crystal	symmetry	functional	remark	result
Ba0.5Ca0.5Zr0.75Ge0.25O3/CaSnO3 on LaAl0.5Ga0.5O3(001)	-	an ML model of a dielectric-dependent hybrid with spin–orbit coupling	this method failed a lab check	valence-band edge of Ba0.5Ca0.5Zr0.75Ge0.25O3 above that of CaSnO3 0.45 eV
Ag1 As2 La3 Se2	P-4m2	ML-r2SCAN	without LO-TO splitting	highest optical phonon frequency at Γ 186 cm⁻¹
Ba21 F12 O1 S8 Se6	P31m	ML-r2SCAN	-	shear modulus G 21.4 GPa
a-SiO2/a-HfO2 heterostructure with a ternary oxide interlayer of 75 cation% Mo and 25 cation% Ce	-	ML-r2SCAN	a learned potential made the glass; this method failed a lab check; the HfO2 is largely crystalline	Vt shift -0.395 V